Ag2Sn2Ge3P6 (I-42m), Zr on Ag's site / ML-hybrid DFT (HSE06) (remark: further charges may be stable) / transition level above valence band (+1/0) 0.32 eV
triclinic Ga3Ag2Se4S (No. 1), Ag on the Se site (AgSe) / ML-r2SCAN+rVV10 with HSE06 band edges (remark: further charges may be stable) / transition level above valence band (+1/0) 1.06 eV
monoclinic KScTiZnF10 (No. 5), F vacancy defect (VF) / ML-DD-RSH-CAM (remark: further charges may be stable) / transition level above valence band (+1/0) 7.44 eV
orthorhombic Ba2TiS4 (No. 62), Zr-for-S substitution (ZrS) / ML-DD-RSH-CAM (remark: further charges may be stable) / transition level above valence band (+1/0) 2.71 eV
orthorhombic RbK2AlO3 (No. 59), Br-for-O substitution (BrO) / ML-r2SCAN with HSE06 band edges (remark: further charges may be stable) / transition level above valence band (+1/0) 4.15 eV
monoclinic Sr2ZnTe3 (No. 9), Sr self-interstitial (Sr_i) / ML-hybrid DFT (HSE06) (remark: further charges may be stable) / transition level above valence band (+1/0) 2.15 eV
triclinic Na2Al2Zn2Si2GeN8 (No. 2), N on the Al site (NAl) / ML-DD-RSH-CAM (remark: further charges may be stable) / transition level above valence band (+1/0) 2.24 eV
monoclinic InAl2Sb3 (No. 9), Sn-for-In substitution (SnIn) / ML-r2SCAN+rVV10 with HSE06 band edges (remark: further charges may be stable) / transition level above valence band (+1/0) 1.29 eV
monoclinic La2Zr2O7 (No. 12), Mn-for-Zr substitution (MnZr) / ML-r2SCAN with HSE06 band edges (remark: further charges may be stable) / transition level above valence band (+1/0) 2.10 eV
rhombohedral Lu6WO12 (No. 148), Cl-for-O substitution (ClO) / ML-r2SCAN with HSE06 band edges (remark: further charges may be stable) / transition level above valence band (+1/0) 3.45 eV
γ-B, Cu interstitial (Cu_i) / ML-hybrid DFT (HSE06) (remark: further charges may be stable) / transition level above valence band (+1/0) 2.19 eV
Ga7AlAs8 (F-43m), Si on Al's site / ML-r2SCAN with HSE06 band edges (remark: further charges may be stable) / transition level above valence band (+1/0) 1.48 eV
trigonal CaCu2S2 (No. 164), Co-for-Cu substitution (CoCu) / ML-DD-RSH-CAM (remark: further charges may be stable) / transition level above valence band (+1/0) 1.76 eV
orthorhombic HgCd2SeS2 (No. 36), Au-for-Cd substitution (AuCd) / ML-r2SCAN+rVV10 with HSE06 band edges (remark: further charges may be stable) / transition level above valence band (+1/0) 0.42 eV
monoclinic Zn5Si3Ge2As7P3 (No. 5), La-for-Zn substitution (LaZn) / ML-r2SCAN with HSE06 band edges (remark: further charges may be stable) / transition level above valence band (+1/0) 1.48 eV
SrLaAgSe2S (Cmcm), Zr on La's site / ML-r2SCAN+rVV10 with HSE06 band edges (remark: further charges may be stable) / transition level above valence band (+1/0) 1.82 eV
cubic Cd4TeSe3 (No. 215), Pd-for-Se substitution (PdSe) / ML-hybrid DFT (HSE06) (remark: further charges may be stable) / transition level above valence band (+1/0) 0.39 eV
monoclinic Ge3TeSe2 (No. 3), Ge vacancy defect (VGe) / ML-r2SCAN+rVV10 with HSE06 band edges (remark: further charges may be stable) / transition level above valence band (+1/0) 0.01 eV
YZnSbO (R-3m), O vacancy / ML-r2SCAN with HSE06 band edges (remark: further charges may be stable) / transition level above valence band (+1/0) 0.22 eV
Cs2Ni3S4 (P63/mmc), interstitial Li / ML-hybrid DFT (HSE06) (remark: further charges may be stable) / transition level above valence band (+1/0) 1.70 eV
rhombohedral K3PbIrO6 (No. 167), O self-interstitial (O_i) / ML-r2SCAN with HSE06 band edges (remark: further charges may be stable) / transition level above valence band (+1/0) 0.57 eV
orthorhombic InGaAlSb3 (No. 44), N-for-Ga substitution (NGa) / ML-DD-RSH-CAM (remark: further charges may be stable) / transition level above valence band (+1/0) 0.14 eV
orthorhombic Rb2LiInAs2 (No. 64), Ba-for-Rb substitution (BaRb) / ML-DD-RSH-CAM (remark: further charges may be stable) / transition level above valence band (+1/0) 1.67 eV
triclinic La4Zr3O12 (No. 1), Na-for-O substitution (NaO) / ML-hybrid DFT (HSE06) (remark: further charges may be stable) / transition level above valence band (+1/0) 4.47 eV